Surrogate-model predictions

- orthorhombic Zr3AlN(010)/cubic CsHgF3(110) interface: ML-predicted r2SCAN+rVV10 (remark: this method failed a lab check: work of separation) work of separation 3.73 J/m²